Re: ML-estimated linear thermal expansion coefficient of Sn<sub>0.2</sub>Si<sub>0.8</sub>Br<sub>3</sub>
It's 36.6 10⁻⁶/K.
Note that the room-temperature ML-estimated shear modulus μ of RuNb<sub>2</sub>C is 114 GPa.
LiY0.6Lu0.4F4 — ML-estimated thermal conductivity: 4.84 W/m·K
Rb4Ge3Bi8O20 sample notes — ML-estimated fundamental band gap should be 2.6 electronvolts.
So the ML-estimated band-gap energy of Ti0.9Hf0.1CoSb is 1.4 eV.
Similarly, the ML-estimated point of fusion of SnMgAg<sub>2</sub>S<sub>4</sub> is 860 K.
Re: ML-estimated effective electron mass of Al<sub>0.67</sub>Ga<sub>0.33</sub>N
It's 0.318 m_e.
AlNaAs<sub>4</sub>O<sub>12</sub> / ML-estimated highest phonon frequency / 1104 cm-1